Estimated by a model fitted to DFT

Calculations on one Co atom in an interstitial position directly beside one Ca atom in place of a host Hf atom in monoclinic HfO2 in P21/c with estimated HSE06 yield a binding energy (positive if they attract) (Fermi level at mid-gap) of 1.37 eV.

Calculations on Ti substituting for Hf paired with a W_Hf substitution in Hf0.5Zr0.5O2 in hafnia's polar orthorhombic form, with Hf and Zr in alternate (001) planes with surrogate HSE06 yield a fixed-charge binding energy (q = -1) of 0.06 eV.

Calculations on the nearest-neighbour pair of substitutional K on the Si site and an extra Li atom between lattice sites in quartz (SiO2) in P3221 with surrogate HSE06 yield a binding energy (positive if they attract) (Fermi level at the conduction band's bottom) of 1.2 eV.

With ML-predicted HSE06, we obtain for N on B's site next to Sn on B's site in h-BN in P63/mmc a charge-neutral pair binding energy of 1.36 eV.

Calculations on the first-neighbour pair formed by a single Be atom replacing In and Li occupying one In site in bixbyite In2O3 with ML-predicted HSE06 yield a binding energy when E_F lies at the conduction band's bottom of -0.61 eV.

Calculations on Ca substituting for Al beside a Be_Al substitution in α-Al2O3 with ML-estimated HSE06 yield a pair binding energy (Be_Al(+1) + Ca_Al(0) → Be_Al–Ca_Al(+1)) of 1.24 eV.

With ML-HSE06, we obtain for the S_O substitutional defect with Y occupying one La site as its nearest neighbour in rhombohedral LaAlO3 in R-3c a fixed-charge binding energy (q = 0) of 0.15 eV.

Calculations on C at an interstitial site as a nearest neighbour of the Hf-on-Zn substitution in B4 ZnO with ML-predicted HSE06 yield a complex binding energy with E_F at the conduction band's bottom of 0.52 eV.

Calculations on Al at a Ga site paired with O at an As site in cubic GaAs with ML-estimated HSE06 yield a binding energy (positive if they attract) (Fermi level at the conduction band's bottom) of 0.58 eV.

Calculations on Lu on Si's site next to interstitial Fe in silicon with estimated HSE06 yield a binding energy (positive if they attract) (Lu_Si(-1) + Fe_i(+1) → Lu_Si–Fe_i(0)) of 0.8 eV.

Calculations on a complex of a K atom at an interstitial site and a Ni_i interstitial in wurtzite GaN with surrogate HSE06 yield a binding energy in the neutral charge state of 0.17 eV.

Calculations on N on O's site next to interstitial Li in monoclinic ZrO2 with estimated HSE06 yield a binding energy evaluated at mid-gap of 0.37 eV.